Estimates for ideal, clean interfaces

compound & functional & remark & work of separation [J/m²] \\
\hline
tetragonal FeNi(100)/cubic TbMg(111) interface & ML-r²SCAN+rVV10 & - & 3.18 \\
orthorhombic Bi₂SiO₅(100)/orthorhombic CaSnO₃(010) interface & ML-r²SCAN+rVV10 & - & 1.96 \\
tetragonal Sn(100)/cubic ZnSe(100) interface & ML-r²SCAN+rVV10 & this method failed a lab check: work of separation & 0.52 \\
cubic HoHg(100)/tetragonal SrMoO₄(112) interface & ML-r²SCAN+rVV10 & this method failed a lab check: work of separation & 2.31 \\
P4/mmm MnAl(001) on I4/mcm Hf2Si(001) & ML-r²SCAN+rVV10 & - & 4.11 \\
I-43d Cu15Si4(110) on P21/c Pt5Se4(001) & ML-r²SCAN+rVV10 & - & 2.11 \\
hexagonal NiSb(0001)/hexagonal Zr₂InN(0001) interface & ML-r²SCAN+rVV10 & - & 4.55 \\
orthorhombic BeO₂H₂(101)/rhombohedral KBiS₂(10-14) interface & ML-r²SCAN+rVV10 & - & 0.44 \\